* cubic BaSrMg₁₀GaAg₁₉ (space group F4̄3m, no. 216): ML-r2SCAN interband ε2 (2 eV) 8.5
* orthorhombic Mg₉Mn₄Al₈In₃ (space group Cmmm, no. 65): ML-r2SCAN longitudinal sound speed 5.51 km/s